Within ML-r²SCAN+U, Ag2F6V (P-1, #2) (remark: without LO-TO splitting) is found to have a highest phonon wavenumber at q = 0 (without LO–TO splitting) of 614 cm-1.